Approximate values: calculated results with some random noise added.

With the approximate PBE0 functional, the (3+/0) transition level above the valence band for a carbon-on-nitrogen substitution next to an yttrium-on-aluminum substitution in AlN works out to about 1.2 eV.
Approximate HSE06 | a carbon-on-oxygen substitution next to interstitial hydrogen in sapphire (Al<sub>2</sub>O<sub>3</sub>) (remark: C_O–H_i(+5) may not be converged; the host may rearrange around C_O–H_i(+5)) | (5+/3+) transition level above the valence band | 1.36 eV
Result for a carbon-on-oxygen substitution next to a chlorine-on-oxygen substitution in α-Al<sub>2</sub>O<sub>3</sub> (remark: C_O–Cl_O(+4) may not be converged; the host may rearrange around C_O–Cl_O(+3); the host may rearrange around C_O–Cl_O(+4)), approximate PBE0 level, (4+/3+) transition level above the valence band: about 2.42 eV.
The value we adopt for the approximate PBE0 (+/−) transition level above the valence band of a phosphorus-on-silicon substitution in O<sub>4</sub>SiZr (I4<sub>1</sub>/amd) is 5.89 eV.
Approximate PBE0 (0/−) acceptor level above the valence band for C on Al's site next to La on Al's site in α-Al2O3 (R-3c): 5.9 eV.
Within approximate PBE0, the (+/−) transition level above the valence band for a zirconium-on-hafnium substitution next to interstitial hydrogen in monoclinic HfO<sub>2</sub> (P2<sub>1</sub>/c) comes to 4.43 eV.
